orthorhombic Cu2HgSiSe4(010)/GaSe(0001) [P63/mmc] | ML-r²SCAN+rVV10 (remark: this method failed a lab check) | separation work: 0.24 J/m2
β-Al0.75Ga1.25O3/β-Al0.75In0.25GaO3 on β-Al1.5In0.5O3(010) | an ML model of a dielectric-dependent hybrid + spin-orbit coupling (remark: this method failed a lab check) | E_v(β-Al0.75Ga1.25O3) - E_v(β-Al0.75In0.25GaO3): 0.01 eV
Zr2BeNb2AlSi3 [P-4m2] | ML-DFT (r2SCAN) | bulk modulus B_0: 158 GPa
Zn2Ga3Ge5 [P-3m1], (10-10) surface | ML-RPBE | C adsorption energy (RPBE): 3.66 eV
junction between ZnCdSe (Zn content 43.75%) and AlAsSb (Sb content 75%) on a (001) InP substrate | ML-HSE06 + spin-orbit coupling (remark: this method failed a lab check) | E_c(AlAs0.25Sb0.75) - E_c(Zn0.4375Cd0.5625Se): 0.83 eV
Si6Sb3IrO18 [R-3m] | ML-HSE06+D3 | predicted band gap: 4.20 eV
amorphous SiO2/HfO2 with an oxide layer of 75% Pr and 25% Tc | ML-DFT (r2SCAN) (remark: a learned potential made the glass; this method failed a lab check; the HfO2 is largely crystalline) | shift in threshold voltage: -0.493 V
Ac2MoO6 [I41/acd] | ML-DFT (r2SCAN) | ε_s: 14.7
Hf2Si deposited on diamond(111) | ML-r²SCAN with HSE06 band edges (remark: this method failed a lab check) | barrier height Φ_Bn: 4.12 eV
C15H14O5S [P-1, #2] | ML-r²SCAN+rVV10 | electron effective mass m*: 6.9 mₑ
La–Si–Ti–Sc–O glass (21.6 at.% La, 8.9 at.% Si, 4.8 at.% Ti, 1.9 at.% Sc and 62.8 at.% O) | ML-DFT (r2SCAN) (remark: a learned potential made the glass) | predicted energy gap including band tails: 3.82 eV
TaAl2LiN4 [Pmn21, #31], nitrogen self-interstitial | an ML model of the study of a defect (r²SCAN, against HSE06's band edges) (remark: further charges may be stable) | defect formation energy at mid-gap under the most favorable growth conditions: 4.15 eV
MgB12H12 (12-32) surface [R-3, #148] | ML-DFT (r2SCAN) | ionisation energy: 7.51 eV
URbSbO6 [P41, #76] | ML-DFT (r2SCAN) | rigidity modulus: 50 GPa
MoMnY2O6 [P21/c, #14] | ML-r²SCAN+U | rigidity modulus: 67 GPa
SnAg2Li2Na4O6 [P-1, #2], at T = 300 K | ML-DFT (r2SCAN) | lattice thermal conductivity κ_l in the absence of isotopic disorder: 2.86 W/(m K)
YPd6Au2 [P42/mnm] | ML-r²SCAN+rVV10 | unscreened plasma frequency: 4.00 eV
In2AgAsS2 [I-4m2, #119], hydrogen interstitial | ML-hybrid DFT (HSE06) (remark: further charges may be stable) | (0/+) donor level above the valence band: 0.79 eV
YGe deposited on CdS(0001) | ML-r²SCAN with HSE06 band edges (remark: this method failed a lab check) | barrier height Φ_Bn: -0.36 eV
RbAlSe2 [Fddd] | ML-r²SCAN and r²SCAN+rVV10 | clamped-ion dielectric permittivity ε(∞): 3.84
Cmcm TiSi2(010) on I4/mcm Ba3SiO5(001) | ML-r²SCAN+rVV10 with HSE06 band edges (remark: this method failed a lab check) | barrier height Φ_Bn: 2.71 eV
Ca4MgV3O12 [P-1] | ML-r²SCAN+U | electron effective mass m*: 2.21 mₑ
Pd(Hf) alloy at 850 K | ML-DFT (r2SCAN) | ΔG_seg (bulk → GB): 0.01 eV
AlMgRbS3 [Cmcm, #63], selenium replacing sulfur, under the most favorable growth conditions for the defect | ML-r²SCAN+rVV10 with HSE06 band edges (remark: further charges may be stable) | ΔH_f (E_F = E_VBM + E_g/2): 0.14 eV